These calculated values have been blurred a little, so none is exact.

The table lists the approximate HSE06 pair binding energy (> 0 is attractive) for neutral defects for a complex of zinc-site aluminum and zinc-site tin in wurtzite ZnO as 0.17 eV.
The work per unit area to rigidly separate the interface obtained with approximate r2SCAN+rVV10 for the TaN(100)/MoSe$_{2}$ monolayer junction is about 1.36 J m⁻².
The table lists the approximate r2SCAN 3D migration barrier for Zn migration by the interstitial mechanism in Cu2O (Pn-3m, cuprite, charge +2) (remark: In r2SCAN a form with the displaced host atom further from the guest, or the host further rearranged, lies up to 0.1 eV below the lowest compact form; The lowest form's or the saddle's largest moves, in the smaller cell and then in HSE06, add up to over 0.8 Å, so HSE06's value is less sure) as 0.42 eV.
If approximate r2SCAN+rVV10 with HSE06 band edges is used for a vertical CH/CaFI heterostructure of monolayers, the resulting conduction band offset E$_{c}$(CH) − E$_{c}$(CaFI) is about 0.9 eV.
Checked the approximate r2SCAN+rVV10 work per unit area to rigidly separate the interface for the Co(10$\bar{1}$0)/SnS monolayer junction (remark: the sheet didn't stay whole) and got 2.7 J m⁻².
Approximate r2SCAN+rVV10 with HSE06 band edges valence band offset E$_{v}$(PbI$_{2}$) − E$_{v}$(MgI$_{2}$) for a vertical MgI$_{2}$/PbI$_{2}$ heterostructure of monolayers (remark: this method failed a lab check: barrier for holes): 0.43 eV.
The Φ$_{Bn}$ shift that approximate r2SCAN (VASP, relaxed) assigns to In for Si in plane 1 (site 1, with 1 Ti, 1 Ge and 3 Si as neighbours) at a contact of amorphous Ti0.50(Si,Ge)0.50 on Si0.5Ge0.5, sample 17 is about 0.12 eV.
System: bromine hopping between interstitial positions in monoclinic HfO$_{2}$ (singly negative) (remark: The r2SCAN search in 240 sites also met a path whose top is at only about 1.2 eV); functional: approximate HSE06; 2D migration barrier in the (1 0 0) plane: about 1.0 eV.
Our approximate HSE06 estimate of the triple acceptor level (−2/−3) above E$_{v}$ for a complex of silicon-site gallium and silicon-site magnesium in 4H-SiC is about 1.98 eV.
Checked the approximate HSE06 E$_{seg}$ (relative to bulk Si$_{0.5}$Ge$_{0.5}$) for Be incorporated on Ge or Si sites at the boundary between the Si$_{0.5}$Ge$_{0.5}$ layer and the underlying Si(110) (areal density 1.19 × 10¹⁴ cm⁻²) (remark: the alloy is an ordered stand-in) and got about 0.00 eV.
Checked the approximate r2SCAN E$_{m}$ along [0 1 1] for N migration by the interstitial mechanism in TiSi2 (Fddd, C54) and got about 0.95 eV.
Using approximate r2SCAN, we find that the maximum E$_{saddle}$ among steps that move the dopant for C migration by the vacancy mechanism in La2O3 (P-3m1, hexagonal, on O's site, paired with a vacancy of O, charge 0) is about 1.01 eV.
